Estimates for ideal, clean interfaces

Q: What does ML-r2SCAN+rVV10 give for the hexagonal MgTe (10-10)/hexagonal LiO (10-10) interface?
A: The work of separation is 0.64 J m⁻².

Task: estimate the ML-r2SCAN+rVV10 result for the hexagonal Pd2Si (11-21)/monoclinic MoO2 (100) interface.
Answer: work of separation 1.77 J m⁻²

Q: What does ML-r2SCAN+rVV10 give for the Ni (111)/B-terminated rhombohedral MoB2-structured MoB2 (0001) interface (remark: this method has passed no lab check, and failed one on pairs that react)?
A: The work of separation is 4.54 J m⁻².

Task: estimate the ML-r2SCAN+rVV10 result for the V (110)/N-terminated ε-Fe2N-structured Ta2N (0001) interface (remark: this method has passed no lab check, and failed one on pairs that react).
Answer: work of separation 5.54 J m⁻²

Task: estimate the ML-r2SCAN+rVV10 result for the cubic LaSe (100)/orthorhombic Li2PdO2 (001) interface (remark: this method failed a lab check: work of separation).
Answer: work of separation 0.98 J m⁻²

Q: What does ML-r2SCAN+rVV10 give for the orthorhombic Zr3AlN (001)/orthorhombic Ag2SO4 (001) interface (remark: this method failed a lab check: work of separation)?
A: The work of separation is 2.5 J m⁻².

Task: estimate the ML-r2SCAN+rVV10 result for the cubic Ti2C (111)/cubic MgPd (100) interface.
Answer: work of separation 4.17 J m⁻²

Task: estimate the ML-r2SCAN+rVV10 result for the hexagonal AlB2 (0001)/hexagonal TaB2 (10-11) interface.
Answer: work of separation 2.7 J m⁻²

Q: What does ML-r2SCAN+rVV10 give for the rhombohedral PtTe (0001)/trigonal MgAl2C2 (0001) interface (remark: this method failed a lab check: work of separation)?
A: The work of separation is 0.82 J m⁻².

Task: estimate the ML-r2SCAN+rVV10 result for the cubic ScSb (100)/β-Mn-type Mo3Al2C (100) interface.
Answer: work of separation 2.41 J m⁻²

Task: estimate the ML-r2SCAN+rVV10 result for P4/mbm Ta3B2(110) on P63/mmc Pm(0001).
Answer: work of separation 3.54 J m⁻²

Q: What does ML-r2SCAN+rVV10 give for the cubic Ba3SnO (110)/cubic PdCu3 (110) interface?
A: The work of separation is 1.55 J m⁻².

Q: What does ML-r2SCAN+rVV10 give for the Ag (001)/Zr-terminated orthorhombic perovskite-structured SrZrO3 (101) interface (remark: this method failed a lab check: a work of adhesion's change between two substrates)?
A: The work of separation is 1.05 J m⁻².

Task: estimate the ML-r2SCAN+rVV10 result for the orthorhombic LaGaO3 (100)/tetragonal AlInP2 (100) [zincblende (110)] interface.
Answer: work of separation 2.04 J m⁻²

Q: What does ML-r2SCAN+rVV10 give for Fm-3m Ag(110) on F-43m BeTe(100) (remark: this method failed a lab check: work of separation)?
A: The work of separation is 1.15 J m⁻².

Q: What does ML-r2SCAN+rVV10 give for the Ag (111)/valentinite-structured Sb2O3 (100) interface (remark: this method failed a lab check: a work of adhesion's change between two substrates)?
A: The work of separation is 0.34 J m⁻².

Q: What does ML-r2SCAN+rVV10 give for the L10 NbIr (101)/tetragonal SnO2 (101) interface (remark: this method failed a lab check: work of separation)?
A: The work of separation is 3.41 J m⁻².

Q: What does ML-r2SCAN+rVV10 give for the cubic VH2 (111)/InSe (0001) (P6_3/mmc) interface (remark: this method failed a lab check: work of separation)?
A: The work of separation is 0.32 J m⁻².

Q: What does ML-r2SCAN+rVV10 give for P63/mmc Zn(0001) on I-42d CuBS2(110) (remark: this method failed a lab check: work of separation)?
A: The work of separation is 0.43 J m⁻².

Q: What does ML-r2SCAN+rVV10 give for the cubic LaPb3 (110)/cubic ScAl3 (111) interface?
A: The work of separation is 1.5 J m⁻².

Q: What does ML-r2SCAN+rVV10 give for the orthorhombic NiGe (001)/cubic VN (100) interface?
A: The work of separation is 1.42 J m⁻².

Q: What does ML-r2SCAN+rVV10 give for the FeB-type ZrGe (110)/orthorhombic Cr3C2 (001) interface?
A: The work of separation is 3.53 J m⁻².

Task: estimate the ML-r2SCAN+rVV10 result for P63/mmc Co(10-11) on Fm-3m Co2MnSi(111).
Answer: work of separation 4.55 J m⁻²

Q: What does ML-r2SCAN+rVV10 give for the cubic V3Ge (110)/half-Heusler YPtSb (110) interface (remark: this method failed a lab check: work of separation)?
A: The work of separation is 3.17 J m⁻².